Rough figures, taken from calculations and perturbed at random

1. α-Al2O3, nearest-neighbor pair of lanthanum at an aluminum site and a fluorine atom occupying an oxygen site: approximate HSE06 binding energy associated with F_O(+1) + La_Al(0) → F_O–La_Al(+1) 0.53 eV
2. β-Ga2O3, one Zn atom in place of a host Ga atom immediately neighbouring the Li-on-Ga substitution: approximate HSE06 transition level above valence band (-1/-2) 1.6 eV
3. bulk hexagonal BN, interstitial Au atom [-1]: approximate r2SCAN long-range migration barrier (within the (0 0 1) plane) 0.27 eV
4. HfO2 (Pca21), first-neighbour pair formed by substitutional Mg on the Hf site and a single Sc atom replacing Hf: approximate HSE06 (remark: the host may rearrange around Mg_Hf–Sc_Hf(+1); the host may rearrange around Mg_Hf(+1); the host may rearrange around Sc_Hf(+1)) binding energy with the Fermi level at the host's own trapped hole's level 0.31 eV
5. monoclinic ZrO2 (P21/c), Y_Zr substitution beside Ti substituting for Zr: approximate HSE06 (remark: the host may rearrange around Ti_Zr–Y_Zr(+1)) +1/0 level relative to the VBM -0.52 eV
6. wurtzite GaN, Mn on the Ga sublattice adjacent to Sn substituting for Ga: approximate HSE06 stabilization energy of the pair in Mn_Ga(-1) + Sn_Ga(+1) → Mn_Ga–Sn_Ga(0) 0.11 eV
7. sinoite (Si2N2O), complex of the P_Si substitutional defect and the F-on-O substitution at nearest-neighbour separation: approximate HSE06 (remark: the host may rearrange around F_O(0)) neutral binding energy 4.99 eV
8. 4H-SiC (P63mc), P on Si's site next to a vacancy of C: approximate HSE06 association energy for P_Si(+1) + v_C(-2) → P_Si–v_C(-1) 2.24 eV
9. CuAu-I ordered InGaAs2, Si substituting for In adjacent to an empty As lattice site, an ordered alloy: approximate HSE06 (remark: the host may rearrange around Si_In–v_As(0)) energy gain upon Si_In(+1) + v_As(+1) + 2 e⁻ → Si_In–v_As(0) -0.35 eV
10. diamond cubic Si (Fd-3m), complex of Zn on the Si site and a Co atom at an interstitial site: approximate HSE06 0/-1 level relative to the VBM 0.42 eV
11. HfZrO4 (Pc), single W atom replacing Hf as a nearest neighbour of a single La atom replacing Hf, an ordered alloy: approximate HSE06 charge-conserving binding energy for La_Hf(-1) + W_Hf(+1) → La_Hf–W_Hf(0) 0.31 eV
12. zinc-blende CdTe, Ni_Cd with a neighbouring V_Cd in the -2 charge state, unpaired electrons: 2: approximate r2SCAN migration barrier (in all three dimensions) 1.25 eV